C4H14F2N2O10P2U2 in P-1, (001) surface, from the bulk band edges by ML-HSE06 hybrid DFT => VBM depth below vacuum 7.7 eV
Mg4N2SeS2 in C2/m, no. 12, at T = 300 K by ML-r2SCAN meta-GGA => isotopically pure κ_ph 6 W m⁻¹ K⁻¹
Cr in Im-3m, dilute Ru solute by ML-r2SCAN meta-GGA => solution energy relative to the elemental solute 0.4 eV
ScGa2 on top of CdS (10-10) by ML-r²SCAN with HSE06 band edges (remark: this method failed a lab check) => n-SBH 0.0 eV